Machine-learning estimates, not calculations

formula & functional & remark & interface separation energy [J/m^2] \\
\hline
ZrNi3(10-10) [P6_3/mmc] grown on CaWO4(101) [I4_1/a] & ML-estimated r2SCAN+rVV10 & this method failed a lab check: work of separation & 1.18 \\